Properties predicted by machine learning for possibly hypothetical materials

formula, theory, remark, electron barrier [eV]
a-HfO1.71N0.19 on InAlAs2, ML-r²SCAN with hybrid band edges, a learned potential made the glass; this method failed a lab check, 1.66
a-Y0.6Hf0.4O1.7 on 4H-SiC, ML-r²SCAN with hybrid band edges, a learned potential made the glass; this method failed a lab check, 0.36
amorphous Ga0.7Zr0.3O1.65 on GaN, ML-r²SCAN with hybrid band edges, a learned potential made the glass; this method failed a lab check, 0.91
a-Y0.8Ta0.2O1.7 on 4H-SiC, ML-r²SCAN with hybrid band edges, a learned potential made the glass; this method failed a lab check, 0.15
a-ErTaO4 on GaSb, ML-r²SCAN with hybrid band edges, a learned potential made the glass; this method failed a lab check; 4f levels left out, 1.88
a-Al0.9Sm0.1O1.5 on GaN, ML-r²SCAN with hybrid band edges, a learned potential made the glass; this method failed a lab check; 4f levels left out, 2.45
amorphous Al0.8Pr0.2O1.5 on 4H-SiC, ML-r²SCAN with hybrid band edges, a learned potential made the glass; this method failed a lab check; 4f levels left out, 0.97
a-La0.8Zr0.2O1.6 on Si3Ge, ML-r²SCAN with hybrid band edges, a learned potential made the glass; this method failed a lab check, 2.08
a-Al0.6Zr0.4O1.03N0.44 on 4H-SiC, ML-r²SCAN with hybrid band edges, a learned potential made the glass; this method failed a lab check, 0.28
a-Ga0.6Si0.4O1.46N0.16 on ML MoS2, ML-r²SCAN with hybrid band edges, a learned potential made the glass; this method failed a lab check, 1.01
a-Ca0.8La0.2O1.1 on Si, ML-r²SCAN with hybrid band edges, a learned potential made the glass; this method failed a lab check, 1.21
a-Nb0.6Ga0.4O2.1 on 4H-SiC, ML-r²SCAN with hybrid band edges, a learned potential made the glass; this method failed a lab check, 0.04
a-Sc0.5Y0.5O1.09N0.27 on ML WSe2, ML-r²SCAN with hybrid band edges, a learned potential made the glass; this method failed a lab check, 2.45
a-B0.8Ta0.2O1.7 on GaN, ML-r²SCAN with hybrid band edges, a learned potential made the glass; this method failed a lab check, 2.57
a-Zr0.8B0.2O1.63N0.18 on GaN, ML-r²SCAN with hybrid band edges, a learned potential made the glass; this method failed a lab check, 1.37
a-B0.5Ti0.5O1.07N0.46 on 3C-SiC, ML-r²SCAN with hybrid band edges, a learned potential made the glass; this method failed a lab check, 1.15
a-Mg0.7Y0.3O1.15 on GaN, ML-r²SCAN with hybrid band edges, a learned potential made the glass; this method failed a lab check, 1.06
amorphous Hf0.7La0.3O1.59N0.18 on 4H-SiC, ML-r²SCAN with hybrid band edges, a learned potential made the glass; this method failed a lab check, 0.51
a-HfO0.8N0.8 on 4H-SiC, ML-r²SCAN with hybrid band edges, a learned potential made the glass; this method failed a lab check, -0.15
amorphous Ti1Se1.71N0.19 on GaN, ML-r²SCAN with hybrid band edges, a learned potential made the glass; this method failed a lab check, 0.57
a-TiO2 on Si3Ge, ML-r²SCAN with hybrid band edges, a learned potential made the glass; this method failed a lab check, 0.26
a-ZrS2 on SiGe, "ML-r²SCAN with hybrid band edges, after melting in r²SCAN", this method failed a lab check, 0.89
amorphous La0.8Sc0.2O1.63Ge0.18 on GaN, ML-r²SCAN with hybrid band edges, a learned potential made the glass; this method failed a lab check, 1.71
amorphous Hf0.6La0.4O1.8 on monolayer MoSe2, ML-r²SCAN with hybrid band edges, a learned potential made the glass; this method failed a lab check, 2.81